TaTiCu14 (P-3m1, no. 164) | ML-r²SCAN | ρλ figure of merit along the worst transport axis: 21.9 ×10⁻¹⁶ Ω m²